Calculated results with some random noise added

According to approximate HSE06 hybrid DFT, the lithium–vacancy complex (Li_i–V_Hf) in m-HfO2 (remark: the host may rearrange around v_Hf–Li_i(0); the host may rearrange around v_Hf(0)) has a binding energy (positive if they attract) (between neutral defects) of 5.7 eV.

At the approximate HSE06 hybrid DFT level, the phosphorus–arsenic complex (P_Si–As_Si) in 4H-SiC shows a binding energy (positive if they attract) (As_Si(+1) + P_Si(+1) → As_Si–P_Si(+2)) of -0.41 eV.

At the approximate HSE06 hybrid DFT level, the nitrogen–aluminum complex (N_O–Al_Zr) in monoclinic ZrO2 shows a binding energy (positive if they attract) (Fermi level at the conduction band's bottom) of -0.78 eV.

At the approximate HSE06 hybrid DFT level, Be on Ga's site next to C on As's site in zinc-blende GaAs [F-43m] shows a binding energy (positive if they attract) (Fermi level at the conduction band's bottom) of -0.32 eV.

According to approximate HSE06 hybrid DFT, the vacancy–boron complex (V_Ga–B_Ga) in GaN (remark: B_Ga–v_Ga can rearrange into a lower defect) has a transition level above valence band (0/-1) of 1.06 eV.